Predictions of a model fitted to DFT for materials that may not exist (not simulated directly)

At the ML-HSE06 + SOC level, the In₀.₄₃₇₅Ga₀.₅₆₂₅As₀.₃₇₅Sb₀.₆₂₅/AlAsSb (25% Sb) heterojunction, (001) orientation, at the in-plane lattice constant of InP (remark: this method failed a lab check) shows a barrier height for electrons going from the first layer to the second layer of 0.30 eV.
At the ML-HSE06 + SOC level, the AlGaAs (81.25% Al)/AlGaAs (37.5% Al) heterojunction, (001) orientation, at the in-plane lattice constant of GaAs (remark: this method failed a lab check) shows a barrier height for electrons going from the first layer to the second layer of 0.11 eV.
At the ML-HSE06 + SOC level, the CdTe/CdMgSe (75% Cd) heterojunction, (001) orientation, at the in-plane lattice constant of CdTe (remark: this method failed a lab check) shows a barrier height for electrons going from the first layer to the second layer of -0.42 eV.
At the ML-HSE06 + SOC level, the GeSn (9.375% Sn)/ZnCdS (31.25% Zn) heterojunction, (001) orientation, at the in-plane lattice constant of AlAs (remark: this method failed a lab check) shows a barrier height for electrons going from the first layer to the second layer of -0.22 eV.
According to ML-HSE06 + SOC, the MgSe/GaAs heterojunction, (001) orientation, at the in-plane lattice constant of InP (remark: this method failed a lab check) has a barrier height for electrons going from the first layer to the second layer of -0.77 eV.
According to ML-HSE06 + SOC, Al0.8125Ga0.1875As0.625P0.375/Al0.9375Ga0.0625As on GaAs(001) (remark: this method failed a lab check) has a barrier height for electrons going from the first layer to the second layer of 0.11 eV.
According to ML-HSE06 + SOC, In0.25Al0.1875Ga0.5625As/In0.1875Al0.625Ga0.1875As0.4375Sb0.5625 on InAs(110) (remark: this method failed a lab check) has a barrier height for electrons going from the first layer to the second layer of 0.93 eV.
According to ML-HSE06 + SOC, the InAlP (93.75% In)/In₀.₇₅Al₀.₁₂₅Ga₀.₁₂₅As₀.₀₆₂₅P₀.₉₃₇₅ heterojunction, (001) orientation, at the in-plane lattice constant of GaAs (remark: this method failed a lab check) has a barrier height for electrons going from the first layer to the second layer of 0.11 eV.
At the ML-HSE06 + SOC level, the AlSb/HgCdTe (31.25% Hg) heterojunction, (110) orientation, at the in-plane lattice constant of InAs (remark: this method failed a lab check) shows a barrier height for electrons going from the first layer to the second layer of -0.70 eV.
According to ML-HSE06 + SOC, Al0.1875Ga0.8125As/In0.0625Ga0.9375As0.0625P0.9375 on GaAs(001) (remark: this method failed a lab check) has a barrier height for electrons going from the first layer to the second layer of -0.02 eV.
According to ML-HSE06 + SOC, the Ge/SiGe (12.5% Ge) heterojunction, (001) orientation, at the in-plane lattice constant of Si₀.₅Ge₀.₅ (remark: this method failed a lab check) has a barrier height for electrons going from the first layer to the second layer of -0.58 eV.
According to ML-HSE06 + SOC, the InGaAs (75% In)/InGaP (75% In) heterojunction, (001) orientation, at the in-plane lattice constant of In₀.₅Al₀.₅As (remark: this method failed a lab check) has a barrier height for electrons going from the first layer to the second layer of 0.49 eV.
According to ML-HSE06 + SOC, the InGaN (31.25% In)/InGaN (18.75% In) heterojunction, (0001) orientation, at the in-plane lattice constant of GaN (remark: this method failed a lab check) has a barrier height for electrons going from the first layer to the second layer of 0.31 eV.
According to ML-HSE06 + SOC, the GaAsSb (12.5% Sb)/AlGaAs (25% Al) heterojunction, (001) orientation, at the in-plane lattice constant of MgTe (remark: this method failed a lab check) has a barrier height for electrons going from the first layer to the second layer of 0.26 eV.
At the ML-HSE06 + SOC level, the Mg₀.₀₆₂₅Cd₀.₀₆₂₅Zn₀.₈₇₅O/MgZnO (12.5% Mg) heterojunction, (0001) orientation, at the in-plane lattice constant of MgS (remark: this method failed a lab check) shows a barrier height for electrons going from the first layer to the second layer of 0.23 eV.
At the ML-HSE06 + SOC level, the InGaAs (37.5% In)/Zn₀.₂₅Cd₀.₃₁₂₅Mg₀.₄₃₇₅S₀.₇₅Se₀.₂₅ heterojunction, (001) orientation, at the in-plane lattice constant of InP (remark: this method failed a lab check) shows a barrier height for electrons going from the first layer to the second layer of 0.61 eV.